Estimated by a model fitted to DFT

- α-Al2O3, complex of an interstitial C atom and Nb substituting for Al at nearest-neighbour separation: ML-estimated HSE06 charge-conserving binding energy for Nb_Al(+1) + C_i(+1) → Nb_Al–C_i(+2) 0.94 eV
- α-GaN, Y on the Ga sublattice and a vacancy on the N sublattice side by side: ML-HSE06 binding energy (positive if they attract) (between neutral defects) 0.85 eV
- cuprite (Cu2O), In_Cu substitution beside indium on the copper site: ML-predicted HSE06 binding energy (positive if they attract) (between neutral defects) 0.09 eV
- rutile GeO2 [P42/mnm], Ni_Ge substitution paired with W substituting for Ge: surrogate HSE06 binding energy (attraction positive) for Ni_Ge(0) + W_Ge(+2) → Ni_Ge–W_Ge(+2) 0.28 eV
- ZrSiO4 [I41/amd], nearest-neighbor pair of interstitial manganese and a Cr_i interstitial: ML-predicted HSE06 fixed-charge binding energy (q = +1) 1.01 eV
- bixbyite In2O3, Hf substituting for In next to an extra, interstitial Li atom: surrogate HSE06 binding energy (positive if they attract) (Hf_In(+1) + Li_i(+1) → Hf_In–Li_i(+2)) -0.34 eV
- polar orthorhombic HfO2, nearest-neighbour pair of Sc substituting for Hf and Ni occupying one Hf site: estimated HSE06 association energy for Ni_Hf(-3) + Sc_Hf(-1) → Ni_Hf–Sc_Hf(-4) -0.3 eV
- bulk 2H-WSe2, Ta on W's site next to Zr on W's site: ML-HSE06 binding energy of the pair in charge state -2 -0.47 eV